Surrogate-model predictions

ML-r2SCAN+rVV10 predicts that the cubic Ir(111)/monoclinic Zn$_3$Mo$_2$O$_9$(001) interface (remark: this method failed a lab check: work of separation) has a work of separation of 1.26 J/m². ML-r2SCAN+rVV10 predicts that the tetragonal AgGaS$_2$(101)/cubic AlSb(110) interface has a work of separation of 0.89 J/m². ML-r2SCAN+rVV10 gives the trigonal HfTe$_2$(0001)/orthorhombic NiSi(001) interface a work of separation of 0.69 J/m². ML-r2SCAN+rVV10 predicts that the hexagonal V$_2$GaC(0001)/orthorhombic Ca$_2$Si(011) interface (remark: this method failed a lab check: work of separation) has a work of separation of 2.36 J/m².